Approximate values: calculated results with some random noise added.

The valence band discontinuity ΔE_v (positive if higher in TlBiS2) obtained with approximate r²SCAN+rVV10 with HSE06 band edges for rhombohedral TlBiS2(01-12)/cubic Ge(100) is -1.6 eV.
Modelling HfO2(001) [Pbca]/rhombohedral AlF3(01-12) with approximate r²SCAN+rVV10 with HSE06 band edges, one finds that the valence band discontinuity ΔE_v (positive if higher in HfO2) is 2.55 eV.
Density functional theory with approximate r²SCAN+rVV10 with HSE06 band edges puts the valence band discontinuity ΔE_v (positive if higher in Si2N2O) for orthorhombic Si2N2O(110)/cubic SrMnO3(111) at about 0.1 eV.
Note on monoclinic TaON(100)/cubic ZrO2(110): valence band discontinuity ΔE_v (positive if higher in TaON) with approximate r²SCAN+rVV10 with HSE06 band edges is -0.82 eV.
Within approximate r²SCAN+rVV10 with HSE06 band edges, the valence band discontinuity ΔE_v (positive if higher in MnTiO3) for rhombohedral MnTiO3(01-12)/orthorhombic InGaN2(010) [wurtzite (10-10)] comes to 0.17 eV.
For the valence band discontinuity ΔE_v (positive if higher in Ga2AsP) of tetragonal Ga2AsP(112) [zincblende (110)]/rhombohedral MoS2(0001), approximate r²SCAN+rVV10 with HSE06 band edges yields 0.2 eV.
The table lists the approximate r²SCAN+rVV10 with HSE06 band edges valence band discontinuity ΔE_v (positive if higher in Al4CO4) for Cmc21 Al4CO4(110) on Pnma SrCaSi(100) as -3.33 eV.
For R-3m Ba3V2O8(01-15) on Pnma GeS(100), we find the approximate r²SCAN+rVV10 with HSE06 band edges valence band discontinuity ΔE_v (positive if higher in Ba3V2O8) to be about -2.6 eV.
The approximate r²SCAN+rVV10 with HSE06 band edges value of the valence band discontinuity ΔE_v (positive if higher in LaAlO3) for cubic LaAlO3(110)/monoclinic HfSe3(001) is about -1.0 eV.
The approximate r²SCAN+rVV10 with HSE06 band edges result for the valence band discontinuity ΔE_v (positive if higher in InSb) of cubic InSb(110)/perovskite LaRhO3(001) is 0.0 eV.
For orthorhombic Zn2SnO4(010) [spinel (110)]/monoclinic TiS3(001), we find the approximate r²SCAN+rVV10 with HSE06 band edges valence band discontinuity ΔE_v (positive if higher in Zn2SnO4) to be -0.19 eV.
The short answer is that the approximate r²SCAN+rVV10 with HSE06 band edges valence band discontinuity ΔE_v (positive if higher in BaSe3) for P-421m BaSe3(001) on Fm-3m SrTe(100) is -1.14 eV.
Approximate r²SCAN+rVV10 with HSE06 band edges puts the valence band discontinuity ΔE_v (positive if higher in Si) for cubic Si(111)/tetragonal ScPO4(100) at 4.67 eV.
For reference, the approximate r²SCAN+rVV10 with HSE06 band edges valence band discontinuity ΔE_v (positive if higher in BaCu4S3) for β-BaCu4S3(011)/rhombohedral RbLuS2(10-14) is about 0.48 eV.
